According to ML-r²SCAN, amorphous Y40Si41B15O4 at 2.226 g/cm³ (remark: a learned potential made the glass) has a static relative permittivity of 17.2.